Machine-learning estimates, not calculations

Within surrogate HSE06, substitutional tin on the calcium sublattice next to a Li_i interstitial in CaF2 (Fm-3m) is found to have a binding energy (positive if they attract) (Sn_Ca(-2) + Li_i(+1) → Sn_Ca–Li_i(-1)) of 1.69 eV. A complex of Zr on the Ga site and Zr replacing a Ga atom in wurtzite GaN was studied in ML-HSE06, where its reaction energy gain for Zr_Ga(+1) + Zr_Ga(+1) + 2 e⁻ → Zr_Ga–Zr_Ga(0) equals -0.08 eV. Within ML-HSE06, one Ta atom in place of a host Al atom and Si at a site normally held by O side by side in α-Al2O3 is found to have an energy lowering upon pairing, Si_O(+6) + Ta_Al(+2) → Si_O–Ta_Al(+8) of -3.14 eV. Within ML-predicted HSE06, interstitial Cu beside a vacancy on the Hf site in monoclinic HfO2 (P21/c) is found to have a Fermi-level-dependent binding energy at the conduction band's bottom of 1.54 eV.